{"formula": "AgIr on amorphous Al2O3 with 2 O/nm² between them", "xc": "ML-r²SCAN", "remark": "a learned potential made the glass", "unrelaxed work of separation [J/m²]": 1.53}
{"formula": "crystalline ScTa on amorphous Al2O3", "xc": "ML-r²SCAN", "remark": "a learned potential made the glass", "unrelaxed work of separation [J/m²]": 4.31}